Estimated by a model fitted to DFT

formula  functional  remark  ideal work of separation [J/m²]
KBr(100) (Fm3̄m)/CaSb₂O₆(101̄2) (P3̄1m)  ML-r2SCAN+rVV10  -  0.42
Al(111) (Fm3̄m)/Ag₂ZnSnS₄(103) (I4̄2m)  ML-r2SCAN+rVV10  this method failed a lab check: work of separation  1.29
Fm-3m HfB12(111) on Pm-3m YAg(111)  ML-r2SCAN+rVV10  -  3.75
IrO₂(100) (P4₂/mnm)/Mo₃B₂(110) (P4/mbm)  ML-r2SCAN+rVV10  -  5.01
LaPd₃(110) (Pm3̄m)/MoN(101̄0) (P6₃mc)  ML-r2SCAN+rVV10  -  2.9
LaBi(100) (Fm3̄m)/GaN(110) (F4̄3m)  ML-r2SCAN+rVV10  this method failed a lab check: work of separation  1.73
Nd(0001) (P6₃/mmc)/CuAl₂(211) (I4/mcm)  ML-r2SCAN+rVV10  -  2.6
BaNbO₃(110) (Pm3̄m)/InP(110) (F4̄3m)  ML-r2SCAN+rVV10  this method failed a lab check: work of separation  1.28